Surrogate-model predictions

formula, method, remark, ideal work of separation [J m-2]
interface between Y(0001) and CuAl2-type Ta2B(101), ML-estimated r2SCAN+rVV10, "this method has passed no lab check, and failed one on pairs that react", 3.26
Pnma Ca2Si(001) on R-3m RbYS2(11-20), ML-estimated r2SCAN+rVV10, -, 0.74
CuPd(110) on SnO2(110) (rutile structure), ML-estimated r2SCAN+rVV10, this method failed a lab check: a work of adhesion's change between two substrates, 1.64
Pm-3m BaNbO3(100) on R-3m Ba3V2O8(0001), ML-estimated r2SCAN+rVV10, this method failed a lab check: work of separation, 1
orthorhombic FeAl6(100) on cubic InAs(110), ML-estimated r2SCAN+rVV10, this method failed a lab check: work of separation, 1.4
rhombohedral Ni3S2(01-12) on cubic Li2AgSb(110), ML-estimated r2SCAN+rVV10, this method failed a lab check: work of separation, 1.48
cubic LaZn(100) on FeB-type TiB(001), ML-estimated r2SCAN+rVV10, -, 3.1
tetragonal TlInSe2(110) on cubic SiGe(110), ML-estimated r2SCAN+rVV10, -, 1.43